# Surrogate-model predictions for possibly hypothetical materials (not simulated directly)

[ML-DFT (r2SCAN)] NdRu2Al2P (No. 123): vibrational free energy (1000 K) = -331 meV/atom
[ML-DD-r2SCANH with spin-orbit coupling] Ag2CdSiSe2O2 (No. 5): excess of the least direct gap over the band gap by DD-r2SCANH = 0.220 eV
[ML-HSE06+D3] Na4TiNbAsS6 (No. 60): predicted band gap with spin-orbit coupling = 1.89 eV
[ML-r2SCAN+rVV10] CoPd2Te6 (No. 162): permittivity at 633 nm (ε1) = -10.0